At the ML-r²SCAN+rVV10 level, amorphous 49.6B2O3-24.3K2O-26.1SiO2 (mol%) (remark: a learned potential made the glass) shows a modulus of elasticity in tension of 28.2 GPa.
According to ML-r²SCAN+rVV10, amorphous 95.8SnO2-4.2Al2O3 (mol%) (remark: a learned potential made the glass) has a modulus of elasticity in tension of 131 GPa.
At the ML-r²SCAN+rVV10 level, amorphous 42SnO2-40GeO2-18SiO2 (mol%) (remark: a learned potential made the glass) shows a modulus of elasticity in tension of 76 GPa.
At the ML-r²SCAN+rVV10 level, amorphous Si38Ag62 (remark: a learned potential made the glass) shows a modulus of elasticity in tension of 65 GPa.
According to ML-r²SCAN+rVV10, amorphous Al0.49Ba0.38Si0.13O0.776N0.4 (remark: a learned potential made the glass) has a modulus of elasticity in tension of 80 GPa.
At the ML-r²SCAN+rVV10 level, amorphous Zr55Y25Al15Ti5 oxide (remark: a learned potential made the glass) shows a modulus of elasticity in tension of 133 GPa.
According to ML-r²SCAN+rVV10, amorphous 68.4SiO2-22.4Al2O3-9.2P2O5 (mol%) (remark: a learned potential made the glass) has a modulus of elasticity in tension of 73 GPa.
According to ML-r²SCAN+rVV10, amorphous Ge25Si19Ag6Se50 (remark: a learned potential made the glass) has a modulus of elasticity in tension of 30.1 GPa.
According to ML-r²SCAN+rVV10, amorphous Si0.82Mg0.12B0.06O1.463N0.258 (remark: a learned potential made the glass) has a modulus of elasticity in tension of 87 GPa.
According to ML-r2SCAN, amorphous Fe90P10 (remark: a learned potential made the glass; the modulus is about 15% above a fully relaxed glass's) has a modulus of elasticity in tension of 145 GPa.
At the ML-r²SCAN+rVV10 level, amorphous In45As11S26Pb18 (remark: a learned potential made the glass) shows a modulus of elasticity in tension of 39.5 GPa.
According to ML-r²SCAN+rVV10, amorphous Fe65B35 oxynitride with 39% N (remark: a learned potential made the glass) has a modulus of elasticity in tension of 99 GPa.
According to ML-r2SCAN, amorphous W67Al33 (remark: a learned potential made the glass; the modulus is about 15% above a fully relaxed glass's) has a modulus of elasticity in tension of 204 GPa.
At the ML-r2SCAN level, Fe69W17B9C5 glass (remark: a learned potential made the glass; the modulus is about 15% above a fully relaxed glass's) shows a modulus of elasticity in tension of 170 GPa.
According to ML-r2SCAN, Fe69B23P8 glass (remark: a learned potential made the glass; the modulus is about 15% above a fully relaxed glass's) has a modulus of elasticity in tension of 183 GPa.
At the ML-r²SCAN+rVV10 level, amorphous Ta62Ti31Hf7 oxide (remark: a learned potential made the glass) shows a modulus of elasticity in tension of 100 GPa.
According to ML-r²SCAN+rVV10, amorphous B61Al31H8 (2.346 g/cc) (remark: a learned potential made the glass) has a modulus of elasticity in tension of 210 GPa.
According to ML-r²SCAN+rVV10, amorphous 50.9Al2O3-24.6La2O3-24.6HfO2 (mol%) (remark: a learned potential made the glass) has a modulus of elasticity in tension of 113 GPa.
At the ML-r²SCAN+rVV10 level, amorphous 71SiO2-20.6K2O-8.4Na2O (mol%) (remark: a learned potential made the glass) shows a modulus of elasticity in tension of 38.5 GPa.
According to ML-r²SCAN+rVV10, amorphous Sb18Si6Te74Se2 (remark: a learned potential made the glass) has a modulus of elasticity in tension of 19.6 GPa.
According to ML-r²SCAN+rVV10, amorphous 48.9ZnO-44.7HfO2-6.4Al2O3 (mol%) (remark: a learned potential made the glass) has a modulus of elasticity in tension of 120 GPa.
According to ML-r²SCAN+rVV10, amorphous 72.9Ga2O3-14Nb2O5-13.1SiO2 (mol%) (remark: a learned potential made the glass) has a modulus of elasticity in tension of 98 GPa.
According to ML-r²SCAN+rVV10, amorphous Ge42Sb15Se21Te22 (remark: a learned potential made the glass) has a modulus of elasticity in tension of 31.0 GPa.
At the ML-r2SCAN level, Co65P30Ga5 glass (remark: a learned potential made the glass; the modulus is about 15% above a fully relaxed glass's) shows a modulus of elasticity in tension of 172 GPa.
According to ML-r²SCAN+rVV10, amorphous Zn73In11Ga9Sn7 oxide (remark: a learned potential made the glass) has a modulus of elasticity in tension of 100 GPa.
At the ML-r²SCAN+rVV10 level, amorphous Sb47Si27Te26 (remark: a learned potential made the glass) shows a modulus of elasticity in tension of 32.4 GPa.
According to ML-r²SCAN+rVV10, amorphous Zr58Hf23Ga19 oxide (remark: a learned potential made the glass) has a modulus of elasticity in tension of 137 GPa.
At the ML-r²SCAN+rVV10 level, amorphous B29Sr27N14H30 (2.204 g/cc) (remark: a learned potential made the glass) shows a modulus of elasticity in tension of 70 GPa.
At the ML-r2SCAN level, Ti53Y47 glass (remark: a learned potential made the glass; the modulus is about 15% above a fully relaxed glass's) shows a modulus of elasticity in tension of 48.8 GPa.
According to ML-r²SCAN+rVV10, amorphous As24Ge2Se74 (remark: a learned potential made the glass) has a modulus of elasticity in tension of 13.3 GPa.
At the ML-r²SCAN+rVV10 level, amorphous Ge34S31W35 (remark: a learned potential made the glass) shows a modulus of elasticity in tension of 89 GPa.
At the ML-r²SCAN+rVV10 level, amorphous Ge23Sb11S47Te19 (remark: a learned potential made the glass) shows a modulus of elasticity in tension of 18.5 GPa.